thallium silver sulfide TlAgS (space group Pnma, #62) by ML-r2SCAN -> predicted band gap 0.86 eV
Li2Na2O6TeZn (space group C2, #5) by ML-r2SCAN -> predicted band gap 3.32 eV
hafnium tungsten nitride HfW23N48 (space group C222, #21) by ML-r2SCAN -> predicted band gap 0.19 eV
Cs3NaU2S6 (space group C2/m) by ML-r2SCAN+rVV10 -> predicted band gap 0.47 eV
barium lead chromium oxide BaPbCr2O5 (space group Cmce, #64) by ML-r2SCAN+U -> predicted band gap 1.69 eV
Ag2BaSeTe (space group P31m, #157) by ML-r2SCAN+rVV10 -> predicted band gap 1.07 eV
As3BGa2 (space group Cmc2_1, #36) by ML-r2SCAN+rVV10 -> predicted band gap 1.14 eV
AsF6KRb2 (space group Fm-3m, #225) by ML-r2SCAN+rVV10 -> predicted band gap 4.92 eV
GeLa2S (space group Pmmn, #59) by ML-r2SCAN+rVV10 -> predicted band gap 0.00 eV
Ca3MgAlZn7 intermetallic (space group R3m, #160) by ML-r2SCAN -> predicted band gap 0.00 eV
TiPt2 (space group P-3m1) by ML-r2SCAN+rVV10 -> predicted band gap 0.00 eV
CuSn2Rh8Au intermetallic (space group Pm, #6) by ML-r2SCAN -> predicted band gap 0.00 eV